Machine-learning estimates, not calculations

According to ML-predicted r2SCAN+rVV10, the I4/mcm Cr5B3(001)/I4/mmm NbGa3(001) interface has a work of separation (WoS) of 5.74 J/m^2.
At the ML-predicted r2SCAN+rVV10 level, the P4/nmm TaMoN(001)/Pnma CoB(110) interface shows a work of separation (WoS) of 2.41 J/m^2.
At the ML-predicted r2SCAN+rVV10 level, the Ccce AuSn4(001)/Fd-3m Si(111) interface (remark: this method failed a lab check: work of separation) shows a work of separation (WoS) of 2.01 J/m^2.
According to ML-predicted r2SCAN+rVV10, Fd-3m LaMg2(110) on Im-3m V(100) has a work of separation (WoS) of 2.54 J/m^2.
According to ML-predicted r2SCAN+rVV10, the Pn-3m SiC2N4(110)/R-3m AgScO2(01-12) interface has a work of separation (WoS) of 0.55 J/m^2.
According to ML-predicted r2SCAN+rVV10, Fm-3m ThP(100) on Fm-3m YP(100) has a work of separation (WoS) of 2.05 J/m^2.
At the ML-predicted r2SCAN+rVV10 level, R3m GeTe(11-20) on I-42d CuBSe2(110) shows a work of separation (WoS) of 0.35 J/m^2.
According to ML-predicted r2SCAN+rVV10, the P6_3/mmc Li3P(10-10)/R-3m Sb2Te2Se(0001) interface has a work of separation (WoS) of 0.38 J/m^2.
According to ML-predicted r2SCAN+rVV10, the Fm-3m NaBr(100)/Fm-3m SrF2(111) interface has a work of separation (WoS) of 0.25 J/m^2.
According to ML-predicted r2SCAN+rVV10, the F-43m InP(110)/Cmc2_1 K2S3(100) interface has a work of separation (WoS) of 0.68 J/m^2.
According to ML-predicted r2SCAN+rVV10, the P4/mmm CuAu(101)/P-4m2 Si3Ge(210) [diamond structure (310)] interface (remark: this method failed a lab check: work of separation) has a work of separation (WoS) of 2.26 J/m^2.
At the ML-predicted r2SCAN+rVV10 level, P63/mmc Hf3Al3C5(0001) on Pm-3m MgPd(111) shows a work of separation (WoS) of 3 J/m^2.
At the ML-predicted r2SCAN+rVV10 level, the P6_3/mmc PtSn(10-10)/Pnma SrY2O4(001) interface (remark: this method failed a lab check: work of separation) shows a work of separation (WoS) of 1 J/m^2.
According to ML-predicted r2SCAN+rVV10, the I4/mmm In(001)/I4_122 CdAs2(110) interface (remark: this method failed a lab check: work of separation) has a work of separation (WoS) of 0.95 J/m^2.
According to ML-predicted r2SCAN+rVV10, the Pnma BaCO3(100)/Pnma Ca2Sn(100) interface has a work of separation (WoS) of 0.87 J/m^2.
At the ML-predicted r2SCAN+rVV10 level, Pnnm CuSe2(010) on P63/mmc Ti3AlC2(0001) shows a work of separation (WoS) of 4.11 J/m^2.
According to ML-predicted r2SCAN+rVV10, Im-3m Na(111) on P41212 SiO2(101) (remark: this method failed a lab check: work of separation) has a work of separation (WoS) of 2.6 J/m^2.
According to ML-predicted r2SCAN+rVV10, the Cmcm TiSi2(021)/C2/m Y2Si2O7(110) interface (remark: this method failed a lab check: work of separation) has a work of separation (WoS) of 0.88 J/m^2.
At the ML-predicted r2SCAN+rVV10 level, the Im-3m Li(110)/F-43m ScNiBi(110) interface (remark: this method failed a lab check: work of separation) shows a work of separation (WoS) of 1.43 J/m^2.
According to ML-predicted r2SCAN+rVV10, I4/mmm SrGa4(103) on P63/mmc Be(10-11) has a work of separation (WoS) of 1.82 J/m^2.
At the ML-predicted r2SCAN+rVV10 level, the Pm-3m TmTl(110)/I-42m Ag2BaGeS4(110) interface (remark: this method failed a lab check: work of separation) shows a work of separation (WoS) of 1.78 J/m^2.
At the ML-predicted r2SCAN+rVV10 level, the Fm-3m Co2MnGe(110)/Pm-3m NdCd(110) interface shows a work of separation (WoS) of 3 J/m^2.
According to ML-predicted r2SCAN+rVV10, Fm-3m Al(111) on F-43m LiZnN(110) (remark: this method failed a lab check: work of separation) has a work of separation (WoS) of 1.74 J/m^2.
According to ML-predicted r2SCAN+rVV10, Pm-3m CoAl(110) on P63/mmc TlInS2(0001) (remark: this method failed a lab check: work of separation) has a work of separation (WoS) of 0.74 J/m^2.
At the ML-predicted r2SCAN+rVV10 level, Ce(111)/CoSi(110) (remark: this method has passed no lab check, and failed one on pairs that react) shows an interfacial cleavage energy of 3.2 J/m^2.
At the ML-predicted r2SCAN+rVV10 level, the Fm-3m TaC(100)/F-43m BeTe(110) interface (remark: this method failed a lab check: work of separation) shows a work of separation (WoS) of 0.56 J/m^2.
At the ML-predicted r2SCAN+rVV10 level, Pm-3m TbHg(110) on Fm-3m HfB12(110) shows a work of separation (WoS) of 3.45 J/m^2.
According to ML-predicted r2SCAN+rVV10, the I4/m Ti5Se4(110)/P4/nmm InBi(001) interface has a work of separation (WoS) of 0.52 J/m^2.
At the ML-predicted r2SCAN+rVV10 level, the Cmc2_1 K2Se3(110)/Fm-3m Li2Se(111) interface shows a work of separation (WoS) of 0.25 J/m^2.
At the ML-predicted r2SCAN+rVV10 level, the Pnma TiSi(110)/Pm-3n Nb3Au(100) interface shows a work of separation (WoS) of 3.77 J/m^2.
According to ML-predicted r2SCAN+rVV10, Pm-3m YbHg(100) on Pnnm CrB4(101) has a work of separation (WoS) of 2.74 J/m^2.
At the ML-predicted r2SCAN+rVV10 level, Ce(001)/V-terminated V3Si(111) (remark: this method has passed no lab check, and failed one on pairs that react) shows an interfacial cleavage energy of 3.21 J/m^2.